Machine-learning estimates, not calculations

When orthorhombic LaInO3(100) on a cubic AlAs(110) substrate is calculated with ML-predicted r2SCAN+rVV10, the W_sep is 1.89 J m⁻².
We ran ML-predicted r2SCAN+rVV10 on tetragonal PaAs2(001) on a hexagonal LaZn5(0001) substrate and found that its W_sep is 1.48 J m⁻².
We ran ML-predicted r2SCAN+rVV10 on cubic MgAu(100) on a D8m V5Si3(100) substrate and found that its W_sep is 3.72 J m⁻².
When cubic Fe(110) on a tetragonal CuAl2(101) substrate is calculated with ML-predicted r2SCAN+rVV10, the W_sep is 3.81 J m⁻².
When α-Al(100) on a hcp Er(0001) substrate is calculated with ML-predicted r2SCAN+rVV10, the W_sep is 2.73 J m⁻².
We ran ML-predicted r2SCAN+rVV10 on Pnma LaAsTe(101) on Fd-3m C(111) and found that its W_sep is 1.68 J m⁻².
We ran ML-predicted r2SCAN+rVV10 on cubic TiRu(111) on a monoclinic BiO2(100) substrate (remark: this method failed a lab check: work of separation) and found that its W_sep is 4.63 J m⁻².
We ran ML-predicted r2SCAN+rVV10 on hexagonal MgB2(0001) on a rhombohedral KSmS2(0001) substrate (remark: this method failed a lab check: work of separation) and found that its W_sep is 0.51 J m⁻².
We ran ML-predicted r2SCAN+rVV10 on P63/mmc AuSn(0001) on R-3m Bi3Se4(0001) and found that its W_sep is 0.65 J m⁻².
We ran ML-predicted r2SCAN+rVV10 on monoclinic Y2MoO6(100) on a layered perovskite Ca3Ti2O7(100) substrate and found that its W_sep is 1.35 J m⁻².
We ran ML-predicted r2SCAN+rVV10 on orthorhombic Ag2SO4(011) on an orthorhombic LaLuO3(100) substrate and found that its W_sep is 1.46 J m⁻².
We ran ML-predicted r2SCAN+rVV10 on Sc(0001)/NiSi(011) (remark: this method has passed no lab check, and failed one on pairs that react) and found that its W_sep is 4.03 J m⁻².
We ran ML-predicted r2SCAN+rVV10 on cubic Ir(100) on a hexagonal Ru(10-11) substrate and found that its W_sep is 6.03 J m⁻².
We ran ML-predicted r2SCAN+rVV10 on V(110)/BiOCl(001) (remark: this method failed a lab check: a work of adhesion's change between two substrates) and found that its W_sep is 1.59 J m⁻².
When Pm-3m TiIr3(100) on Fd-3m C(100) is calculated with ML-predicted r2SCAN+rVV10 (remark: this method failed a lab check: work of separation), the W_sep is 6.08 J m⁻².
When CoAl(110) on N-ended TaN(0001) (tungsten carbide structure) is calculated with ML-predicted r2SCAN+rVV10 (remark: this method has passed no lab check, and failed one on pairs that react), the W_sep is 4.15 J m⁻².